Predictions of a model fitted to DFT (not calculations)

With ML-r2SCAN+U+rVV10, we obtain for tetragonal Tl₂WBr₆ [I4/mmm, no. 139] a CBM effective mass of 1.42 m₀.
Calculations on monoclinic Mn₅Ga₂Si [C2/m, no. 12] with ML-r2SCAN+rVV10 yield a predicted energy band gap of 0.00 eV.
Calculations on a-Si₁₄.₃B₉.₁Zr₈.₄Te₃.₁O₆₅.₂ with ML-r2SCAN+rVV10 (remark: a learned potential made the glass) yield a volumetric mass density of 3.21 g cm⁻³.
With ML-r2SCAN+rVV10 with HSE06 band edges, we obtain for the Fm-3m Mg₂Si(111)/Pnnm In₄Te₃(010) interface a valence-band offset (film minus the substrate) of 0.07 eV.
Calculations on hexagonal Yb₅Ir₃ [P6₃/mcm, no. 193] with ML-r2SCAN yield an intraband plasma frequency of 1.64 eV.
With ML-HSE06, we obtain for a Te monovacancy (V(Te)) in tetragonal GaCuIn₂Te₄ [I-4, no. 82] (remark: further charges may be stable) a (0/-1) charge transition level above the VBM of 0.80 eV.
Calculations on the (011) surface plane of orthorhombic Ti₂HfO₆ [Ibam, no. 72] with ML-r2SCAN yield an ionization potential (IP) of 7.76 eV.
Calculations on monolayer GaTe on Cd(10-10) with ML-r2SCAN+rVV10 yield an energy per unit area to separate the interface into unrelaxed slabs of 0.32 J/m².